Machine-learning estimates for possibly hypothetical materials.

| Crystal | Space group | Case | Method | Remark | Result |
|---|---|---|---|---|---|
| AgInTe₂ | I4̄2d | Mg replacing In (Mg_{In}) | ML-r²SCAN+rVV10 with HSE06 band edges | further charges may be stable | (0/-) acceptor level above the valence band 0.0 eV |
| B₂₄SbAs₂₃ | P31m | V_{B} migration, ion charge: 3, path: the easiest | ML-r²SCAN+rVV10 on a learned potential's paths | - | diffusion barrier 3.1 eV |
| HgCd₃S₄ | Pmn2₁ | N replacing S (N_{S}) | ML-r²SCAN with HSE06 band edges | further charges may be stable | (0/-) acceptor level above the valence band 0.6 eV |
| α-BaCu₂S₂(100) on cubic lithium selenide (111) | - | - | ML-r²SCAN+rVV10 with HSE06 band edges | - | valence-band offset (BaCu₂S₂ minus Li₂Se) 1.1 eV |
| Mg5Pd6Ag4Si16 | F-43m | - | ML-r²SCAN, quasi-harmonic to first order | - | direction-averaged linear expansion coefficient αL(300 K) computed with the r2SCAN functional 13 ppm/°C |
| tetragonal strontium hydride chloride (101) on rhombohedral silver indium oxide (011̄2) | - | - | ML-r²SCAN+rVV10 with HSE06 band edges | - | valence-band offset (SrHCl minus AgInO₂) -0.8 eV |
| Sc3Cu4Zn2 | C2/m | - | ML-r2SCAN meta-GGA | - | Drude plasma energy ħΩ_p 4.3 eV |
| Ba₂Eu(BSe₃)₂ | C2/c | - | ML-r2SCAN meta-GGA | - | shear modulus 15 GPa |